Estimated by a model fitted to DFT

We ran ML-r2SCAN+rVV10 on HfSi(210) deposited on BiGaO3(001) (remark: this method failed a lab check: work of separation) and found that its interfacial work of separation is 1.41 J/m². We ran ML-r2SCAN+rVV10 on PtSe2(0001) deposited on ZrSi2(001) and found that its interfacial work of separation is 0.84 J/m². We ran ML-r2SCAN+rVV10 on MoSi2(001) deposited on RbLaSe2(10-14) (remark: this method failed a lab check: work of separation) and found that its interfacial work of separation is 0.82 J/m². When the KBr(110)–Al3Sc(111) interface is calculated with ML-r2SCAN+rVV10 (remark: this method failed a lab check: a work of adhesion's change between two substrates), the interfacial work of separation is 0.39 J/m². We ran ML-r2SCAN+rVV10 on Pm-3m BaZrO3(110) on Fmmm Rb2P3(111) and found that its interfacial work of separation is 0.68 J/m². When GaAs(100) deposited on Ba2ZrO4(001) is calculated with ML-r2SCAN+rVV10, the interfacial work of separation is 1.07 J/m². When Co2B(110) deposited on InP(111)B is calculated with ML-r2SCAN+rVV10 (remark: this method failed a lab check: work of separation), the interfacial work of separation is 3.52 J/m². We ran ML-r2SCAN+rVV10 on SrF2(111) deposited on AgInSe2(110) and found that its interfacial work of separation is 0.33 J/m². When LaGa2(10-12) deposited on NdHg(100) is calculated with ML-r2SCAN+rVV10, the interfacial work of separation is 2.32 J/m². When Fm-3m ZrC(100) on Pnma Pt2Ge3(201) is calculated with ML-r2SCAN+rVV10, the interfacial work of separation is 2.32 J/m². We ran ML-r2SCAN+rVV10 on Pd2Ge(10-10) deposited on MgAu(110) and found that its interfacial work of separation is 2.28 J/m². When the OsO2(110)–Sr(001) interface is calculated with ML-r2SCAN+rVV10 (remark: this method has passed no lab check, and failed one on pairs that react), the interfacial work of separation is 2.82 J/m². When TiIr3(100) deposited on ZrB2(11-20) is calculated with ML-r2SCAN+rVV10, the interfacial work of separation is 5.35 J/m². We ran ML-r2SCAN+rVV10 on Fd-3m NdPt2(110) on Fm-3m Pt(111) and found that its interfacial work of separation is 3.78 J/m². When ThRh3(100) deposited on YSi(010) is calculated with ML-r2SCAN+rVV10, the interfacial work of separation is 3.74 J/m². When TaC(100) deposited on PdSb2(110) is calculated with ML-r2SCAN+rVV10, the interfacial work of separation is 1.55 J/m². We ran ML-r2SCAN+rVV10 on Pnma TiSi(001) on P41212 TeO2(110) (remark: this method failed a lab check: work of separation) and found that its interfacial work of separation is 2.35 J/m². When YH2(111) deposited on 6H SiC(0001)A is calculated with ML-r2SCAN+rVV10 (remark: this method failed a lab check: work of separation), the interfacial work of separation is 2.71 J/m². When Fm-3m Ir(110) on R-3m KPrO2(10-14) is calculated with ML-r2SCAN+rVV10 (remark: this method failed a lab check: work of separation), the interfacial work of separation is 1.47 J/m². When Nb3Te4(10-10) deposited on δ-NbN(100) is calculated with ML-r2SCAN+rVV10, the interfacial work of separation is 1.43 J/m². We ran ML-r2SCAN+rVV10 on BaPbO3(110) deposited on ZrCl2(0001) and found that its interfacial work of separation is 0.25 J/m². We ran ML-r2SCAN+rVV10 on IrSi(011) deposited on LaSeF(0001) (remark: this method failed a lab check: work of separation) and found that its interfacial work of separation is 0.96 J/m². We ran ML-r2SCAN+rVV10 on Be(0001) on Ti-ended CaTiO3(010) (orthorhombic perovskite structure) (remark: this method failed a lab check: a work of adhesion's change between two substrates) and found that its interfacial work of separation is 1.55 J/m². When the α-cristobalite-structured SiO2(101)–Ce(001) interface is calculated with ML-r2SCAN+rVV10 (remark: this method failed a lab check: a work of adhesion's change between two substrates), the interfacial work of separation is 0.4 J/m². We ran ML-r2SCAN+rVV10 on Re(0001) on V-ended V3Si(001) (A15 structure) (remark: this method has passed no lab check, and failed one on pairs that react) and found that its interfacial work of separation is 4.87 J/m². When CoSi2(111) deposited on InGaSb2(001) [zincblende (100)] is calculated with ML-r2SCAN+rVV10 (remark: this method failed a lab check: work of separation), the interfacial work of separation is 1.19 J/m². When YGa2(10-11) deposited on HoTl(110) is calculated with ML-r2SCAN+rVV10, the interfacial work of separation is 1.94 J/m². We ran ML-r2SCAN+rVV10 on Rh(111) on ScN(001) (rock salt structure) (remark: this method failed its lab check) and found that its interfacial work of separation is 2.46 J/m². We ran ML-r2SCAN+rVV10 on Rb2HgO2(001) deposited on CaMg2Bi2(0001) and found that its interfacial work of separation is 0.55 J/m². We ran ML-r2SCAN+rVV10 on Fm-3m TiN(100) on Fm-3m Ir2P(100) and found that its interfacial work of separation is 3.04 J/m². When Fm-3m Rh(110) on P63/mmc Ta2GaC(0001) is calculated with ML-r2SCAN+rVV10, the interfacial work of separation is 6.19 J/m². When Ni(100) deposited on LaRh(010) is calculated with ML-r2SCAN+rVV10, the interfacial work of separation is 2.85 J/m².